Task: estimate the ML-DFT-r2SCAN result for Er2Hg2SiO7 (Cm) (at 300 K).
Answer: isotopically pure lattice thermal conductivity 2.06 W/(m K)

Task: estimate the ML-r2SCAN+U result for SrCaMn4F12 (P-3m1) (at 300 K).
Answer: isotopically pure lattice thermal conductivity 1.94 W/(m K)

Q: What does ML-DFT-r2SCAN give for BeGeAs₂ (P-42c) (temperature: 300)?
A: The mean lattice thermal conductivity with one isotope of each element at 300 K by the Boltzmann equation in r2SCAN is 60 W/(m K).

Q: What does ML-r2SCAN+rVV10 give for BiSc3O6 (Pbcm) (at 300 K)?
A: The isotopically pure lattice thermal conductivity is 3.3 W/(m K).

Q: What does ML-r2SCAN+rVV10 give for PbTa₂S₆ (C2/m) (T = 300 K)?
A: The isotopically pure lattice thermal conductivity is 3.8 W/(m K).

Task: estimate the ML-r2SCAN+U result for Sr₂HfVO₆ (C2/m) (T = 300 K).
Answer: isotopically pure lattice thermal conductivity 3.9 W/(m K)

Q: What does ML-DFT-r2SCAN give for P4H21C4SeNO3 (P-1) (at 300 K)?
A: The isotopically pure lattice thermal conductivity is 1.09 W/(m K).

Task: estimate the ML-r2SCAN+rVV10 result for Rb3AsSe3 (P213) (at 300 K).
Answer: isotopically pure lattice thermal conductivity 0.295 W/(m K)

Q: What does ML-r2SCAN+rVV10 give for Sr4TeSeS2 (P-1) (temperature: 300)?
A: The mean lattice thermal conductivity with one isotope of each element at 300 K by the Boltzmann equation in r2SCAN is 4.7 W/(m K).

Task: estimate the ML-DFT-r2SCAN result for KTiON (I2₁2₁2₁).
Answer: mean lattice thermal conductivity with one isotope of each element at 300 K by the Boltzmann equation in r2SCAN 3.03 W/(m K)

Q: What does ML-r2SCAN+rVV10 give for BeBi₅PSe₃S₄ (R-3m) (T = 300 K)?
A: The isotopically pure lattice thermal conductivity is 1.47 W/(m K).

Task: estimate the ML-DFT-r2SCAN result for Na₂UWO₇ (Ama2) (T = 300 K).
Answer: isotopically pure lattice thermal conductivity 1.31 W/(m K)

Q: What does ML-r2SCAN+U give for MgMn₄ZnInO₁₁ (P-1) (T = 300 K)?
A: The isotopically pure lattice thermal conductivity is 9.6 W/(m K).

Task: estimate the ML-DFT-r2SCAN result for Nd₂USe₅ (Pnma) (T = 300 K).
Answer: isotopically pure lattice thermal conductivity 1.61 W/(m K)

Task: estimate the ML-DFT-r2SCAN result for SnV2O5 (Fddd) (at 300 K).
Answer: isotopically pure lattice thermal conductivity 7.3 W/(m K)

Task: estimate the ML-r2SCAN+U result for Ac2Th2Cu4Ni2O13 (C2/m) (at 300 K).
Answer: isotopically pure lattice thermal conductivity 2.88 W/(m K)